# A fitted model's guesses (not simulated directly)

Compound	Symmetry	System	Functional	Surface energy γ [J/m²]
LaBiRuO₅	#10	(001)-oriented surface	ML-r2SCAN	0.7
Ho₁₅Bi₄Mg₅AsSe₁₅	#166	(011̄8)-oriented surface	ML-r2SCAN+rVV10	0.7
Pb₃W₃O₁₁	#201	(100)-oriented surface	ML-r2SCAN	0.6
CuAs	#194	(202̄1)-oriented surface	ML-r2SCAN+rVV10	0.8
Ba₈AgP₅	#17	(100)-oriented surface	ML-r2SCAN+rVV10	0.6
YRuO4	P21/c	(001) surface	ML-r2SCAN	1.3
NOF3	Pa-3	(111) surface	ML-r2SCAN	0.0
HgCdS₂	#33	(320)-oriented surface	ML-r2SCAN+rVV10	0.4
TlFeSi₂O₆	#15	(110)-oriented surface	ML-r2SCAN+U	0.6
Y₂Ni₂Bi	#65	(001)-oriented surface	ML-r2SCAN	1.2
Pd₅Ag₃	#55	(100)-oriented surface	ML-r2SCAN	1.4
Cs₂KFe₃O₆	#5	(001)-oriented surface	ML-r2SCAN+U+rVV10	0.6